Estimates, from a fitted model

Columns: ML-estimated C44 [GPa]; ML-estimated thermal conductivity [W/(m K)]; ML-estimated Debye temperature [kelvin]; ML-estimated highest optical phonon frequency [cm^-1]; ML-estimated point of fusion [K]
Hg2BrCl2 is 7.4 0.349 109 303 497
B2DySi2 is 93 41.4 525 781 1847
O8TiW2 is 28.7 3.70 336 1040 1591
Au2MnSr2 is 20.7 8.8 165 164 1129
Fe4.8Ni2.2 is 103 65 385 294 1485
Al0.8Co5.82Ir0.5W0.88 is 158 21.1 461 314 1620
cubic FeZn (P213) is 82 29.2 378 253 1247
EuO2Zn is 45.8 3.26 350 456 1823
Mn23Si6 is 123 7.9 482 359 1494
N2PdZn is 51 22.0 406 750 1330
Ge2HoMn4Rh is 71 5.4 346 284 1527
Br13Ho2Rb3Ti is 6.9 0.462 125 249 798
NdP6 is 30.6 3.54 346 511 1239
tetragonal BF5Zn (P4/n) is 16.7 2.32 321 1087 610
Fe1.3Ti1.7O4 is 59 3.77 525 660 1760
CPt is 75 25.4 319 999 1492